ML estimates for real and hypothetical materials (not simulated directly):

Calculations on amorphous Pr2O3 deposited on monolayer MoSe2 with ML-r2SCAN with hybrid band edges (remark: a learned potential made the glass; this method failed a lab check; 4f levels left out) yield a conduction band offset (barrier for electrons) of 3.12 eV.

With ML-r2SCAN with hybrid band edges, we obtain for amorphous Ho2O3 deposited on GaP (remark: a learned potential made the glass; this method failed a lab check; 4f levels left out) a conduction band offset (barrier for electrons) of 1.07 eV.

Calculations on amorphous Si0.9Al0.1O1.95 on monolayer MoSe2 with ML-r2SCAN with hybrid band edges (remark: a learned potential made the glass; this method failed a lab check) yield a conduction band offset (barrier for electrons) of 2.55 eV.

Calculations on amorphous Ho0.8Ti0.2O1.6 deposited on monolayer WSe2 with ML-r2SCAN with hybrid band edges (remark: a learned potential made the glass; this method failed a lab check; 4f levels left out) yield a conduction band offset (barrier for electrons) of 2.34 eV.

Calculations on amorphous Al0.8Mg0.2O1.4 deposited on 3C-SiC with ML-r2SCAN with hybrid band edges (remark: a learned potential made the glass; this method failed a lab check) yield a conduction band offset (barrier for electrons) of 2.62 eV.

With ML-r2SCAN with hybrid band edges, we obtain for amorphous Si0.6Al0.4O0.72N0.72 deposited on Ge (remark: a learned potential made the glass; this method failed a lab check) a conduction band offset (barrier for electrons) of 3.06 eV.

With ML-r2SCAN with hybrid band edges, we obtain for amorphous Zr0.1Sn0.9O2 deposited on GaN (remark: a learned potential made the glass; this method failed a lab check) a conduction band offset (barrier for electrons) of -0.98 eV.

Calculations on amorphous BN0.27O1.09 deposited on Si with ML-r2SCAN with hybrid band edges (remark: a learned potential made the glass; this method failed a lab check) yield a conduction band offset (barrier for electrons) of 3.54 eV.

With ML-r2SCAN with hybrid band edges, we obtain for amorphous Si0.6Y0.4O0.72N0.72 deposited on 4H-SiC (remark: a learned potential made the glass; this method failed a lab check) a conduction band offset (barrier for electrons) of 1.20 eV.

Calculations on amorphous Al0.9Ba0.1O1.45 on GaN with ML-r2SCAN with hybrid band edges (remark: a learned potential made the glass; this method failed a lab check) yield a conduction band offset (barrier for electrons) of 2.54 eV.

Calculations on amorphous Sn0.2Ti0.8O2 deposited on monolayer MoS2 with ML-r2SCAN with hybrid band edges (remark: a learned potential made the glass; this method failed a lab check) yield a conduction band offset (barrier for electrons) of 0.42 eV.

With ML-r2SCAN with hybrid band edges, we obtain for amorphous Ta0.6Pr0.4O2.1 deposited on Ga2AsP (remark: a learned potential made the glass; this method failed a lab check; 4f levels left out) a conduction band offset (barrier for electrons) of 1.27 eV.

Calculations on amorphous Al0.9B0.1O1.5 on Si with ML-r2SCAN with hybrid band edges, after melting in r2SCAN (remark: this method failed a lab check) yield a conduction band offset (barrier for electrons) of 1.69 eV.

With ML-r2SCAN with hybrid band edges, we obtain for amorphous YN0.27O1.09 deposited on Ge7Sn (remark: a learned potential made the glass; this method failed a lab check) a conduction band offset (barrier for electrons) of 2.30 eV.

With ML-r2SCAN with hybrid band edges, we obtain for amorphous Zr0.9Al0.1O1.19N0.51 on 4H-SiC (remark: a learned potential made the glass; this method failed a lab check) a conduction band offset (barrier for electrons) of -0.26 eV.

With ML-r2SCAN with hybrid band edges, we obtain for amorphous B0.7Ca0.3O1.35 deposited on Ge (remark: a learned potential made the glass; this method failed a lab check) a conduction band offset (barrier for electrons) of 3.93 eV.